# Values estimated by a neural network for possibly hypothetical materials (not calculations)

crystal; space group; method; result
NaMnCrF6; Imma; ML-r2SCAN+U; estimated bandgap energy 2.40 eV
LaPt5 on ZnSe(001); -; ML-DFT-r2SCAN; specific interfacial energy 0.34 J m-2